Surrogate-model predictions

Task: estimate the surrogate r2SCAN+rVV10 result for Fd-3m YIr2(100) on Fm-3m ThN(100).
Answer: work of separation 3.19 J m-2

Q: What does surrogate r2SCAN+rVV10 give for P4/mmm MnIr(112) on I-42d CuGaS2(110) (remark: this method failed a lab check: work of separation)?
A: The work of separation is 2.22 J m-2.

Q: What does surrogate r2SCAN+rVV10 give for CdF₂(111) (Fm-3m) deposited on Na₂HgO₂(001) (I4/mmm)?
A: The work of separation is 0.51 J m-2.

Q: What does surrogate r2SCAN+rVV10 give for ZrW₂(110) (Fd-3m) deposited on TaMoN(001) (P4/nmm)?
A: The work of separation is 3.14 J m-2.

Task: estimate the surrogate r2SCAN+rVV10 result for Pnma Ni2Ge(101) on P4/mmm TiAl(001).
Answer: work of separation 4.21 J m-2

Task: estimate the surrogate r2SCAN+rVV10 result for K(100) (Im-3m) deposited on Ba₃SiO₅(001) (I4/mcm) (remark: this method failed a lab check: work of separation).
Answer: work of separation 0.82 J m-2

Task: estimate the surrogate r2SCAN+rVV10 result for W(111) (Pm-3n) deposited on K₂PtCl₆(111) (Fm-3m) (remark: this method failed a lab check: work of separation).
Answer: work of separation 1.98 J m-2

Task: estimate the surrogate r2SCAN+rVV10 result for P6/mmm LaZn5(10-10) on I4/mcm Co2B(110).
Answer: work of separation 3.91 J m-2